All values below are estimates from a machine-learned model of what the named method would give, not calculations or measurements. Some random noise has been added.

We consider a single C atom replacing Si at the junction of PdCu3 and Si(110) (remark: an idealized interface), for which the estimated r2SCAN interface segregation energy is -0.7 eV.
For a system consisting of a single Te atom replacing Ge at an interface site in the ScSi/Ge(001) stack (remark: an idealized interface), the estimated r2SCAN segregation energy (dopant energy at the best interface site minus that inside the semiconductor) is about -2.6 eV.
With exchange and correlation described by estimated r2SCAN, the interface segregation energy for the Zr interstitial at the SiGe(001) face beneath a layer of Yb (remark: an idealized interface) is about -1.57 eV.
What does estimated r2SCAN give for the interface segregation energy of interstitial Ti at the boundary between Si(001) and a film of Zr2Ag (remark: an idealized interface)? -1.8 eV.
Within the estimated r2SCAN approximation, the dopant segregation energy for one As atom in place of a host Si atom placed at the Ti3Ir-on-Si(110) interface (remark: an idealized interface) takes the value -0.66 eV.
The value we adopt for the estimated r2SCAN interface segregation energy (referenced to the dopant inside the semiconductor, negative if the best interface site attracts it) of Ni3Sb on Si(111) with the W_i defect at the interface (remark: an idealized interface) is -2.74 eV.
The entry for one Bi atom in place of a host Si atom at the interface between V3Si (A15) and Si(110) (remark: an idealized interface) records the estimated r2SCAN interface segregation energy as -1.7 eV.
Using estimated r2SCAN, we find that the best-site segregation energy for Si at a site normally held by Ge located at the Ge(111)/Ti2N (relaxed from COD 1100031) boundary (remark: an idealized interface) is -0.42 eV.
When Ir2Si (Co2Si type) on Si(111) with a substitutional Ge atom at the interface (remark: an idealized interface) is treated with estimated r2SCAN, the segregation energy (final minus initial energy as the dopant leaves the semiconductor interior for the best interface site) is -0.4 eV.
For interstitial Ta at the interface of Ru on Si(111) (remark: an idealized interface), estimated r2SCAN gives the energy of segregation (dopant at the optimal interface site minus dopant in the semiconductor) as -2.7 eV.
In the case of interstitial Au at an interface site in the IrGa (relaxed from COD 1523837)/Si(110) stack (remark: an idealized interface), the segregation energy (energy change on moving the dopant from inside the semiconductor to its most stable interface site) from estimated r2SCAN is -2.34 eV.
[estimated r2SCAN] The segregation energy (energy change on moving the dopant from inside the semiconductor to its most stable interface site) for the C_Si substitutional defect at the Si(001) face beneath a layer of Lu (remark: an idealized interface) is -0.9 eV.
Question: For interstitial S placed at the amorphous Y0.9Hf0.1O1.55-on-SiGe3(001) interface (remark: an idealized interface; a learned potential made the glass), what is the segregation energy per dopant atom in estimated r2SCAN? Answer: -0.7 eV.
